Rough figures, taken from calculations and perturbed at random

approximate HSE06 gives N substituting for C and one Cl atom in place of a host C atom side by side in 4H-SiC a depth of the +3/+2 level below the CBM of 1.86 eV.

approximate HSE06 gives Si on Hf's site next to interstitial F in monoclinic HfO2 in P21/c (remark: the host may rearrange around Si_Hf–F_i(0); Si_Hf–F_i can rearrange into a lower defect) a depth of the 0/-1 level below the CBM of 4.68 eV.